compound & space group & theory & remark & result \\
\hline
GaMo3N5 (20-23) surface & P-6m2 & an ML model of the study of adsorption in HSE06+D4 (starting from r²SCAN's structures) & - & ΔE_N* (HSE06+D4) -0.64 eV \\
Na2PbHfF8 & I-4 & ML-PBE0 & - & static k value 14.4 \\
SbMnO4 & C2/c & ML-r²SCAN+U & - & predicted band gap 1.52 eV \\
Ca6La12Ga2Bi3Au & Immm & ML-DFT-r2SCAN & - & E_form -0.51 eV/atom \\
molybdenum phosphide (10-10) on top of copper tantalum sulfide (110) & - & ML-r²SCAN+rVV10 with HSE06 band edges & this method failed a lab check & Schottky barrier Φ_n 1.73 eV \\
platinum silicide (100) on top of orthorhombic bismuth vanadate (010) & - & ML-r²SCAN+rVV10 with HSE06 band edges & this method failed a lab check & Schottky barrier Φ_n 0.44 eV \\
SbTa on amorphous ZrO2 & - & ML-DFT-r2SCAN & a learned potential made the glass; this method failed a lab check & Φ_m,eff 4.52 eV \\
film of Au3Cu on Ga2AsP (001) & - & ML-DFT-r2SCAN & - & interface energy E_int 0.63 J/m² \\
non-crystalline Si0.47La0.29Ta0.24O1.536N0.293 & - & an ML model of a learned potential & - & dens. 5.16 g/cm^3 \\
CrHfSe3 & Pnma & ML-DFT-r2SCAN & - & G 27.8 GPa \\
amorphous Ti64N21Nb15 & - & ML-DFT-r2SCAN & a learned potential made the glass; the modulus is about 15% above a fully relaxed glass's & elastic modulus 149 GPa \\
junction between calcium stannate and lanthanum aluminate, pseudomorphic on Ba0.5Pb0.5TiO3(001) & - & an ML model of a dielectric-dependent hybrid + SOC & this method failed a lab check & E_c(LaAlO3) - E_c(CaSnO3) 1.15 eV \\
Au2Rh4AlSi & P4/mmm & ML-DFT-r2SCAN & - & incompressibility 213 GPa \\
LiNdS2 (0001) surface & R-3m & ML-r²SCAN+rVV10 & - & surface energy γ 0.45 J/m² \\
NaYInOF5 & P3221 & ML-DFT-r2SCAN & - & m_e* 0.64 m_0 \\
ZnO/In0.375Ga0.625N on ZnO(10−10) & - & ML-HSE06 + SOC & this method failed a lab check & E_v(ZnO) - E_v(In0.375Ga0.625N) -0.26 eV \\